Rough figures, taken from calculations and perturbed at random.

If you need the metastable (1-/2-) thermodynamic transition level above the valence band edge for a pair made of the aluminum vacancy and nitrogen on the oxygen site in θ-alumina (remark: N_O–v_Al can rearrange into a lower defect), approximate r²SCAN gives about 1.5 eV.
For a pair made of silicon on the boron site and carbon on the boron site in c-boron nitride, the approximate r²SCAN metastable (2+/1+) thermodynamic transition level above the valence band edge is about 3.08 eV.
Evaluating the metastable (5+/4+) thermodynamic transition level above the valence band edge for a pair made of nitrogen on the oxygen site and aluminum on the zirconium site in monoclinic zirconia (remark: Al_Zr–N_O(+4) has rearranged away from the named sites) with approximate HSE06 gives 0.56 eV.
Property: metastable (2+/1+) thermodynamic transition level above the valence band edge; system: a pair made of phosphorus on the carbon site and oxygen on the carbon site in 4H-silicon carbide; approximate r²SCAN value: 0.99 eV.
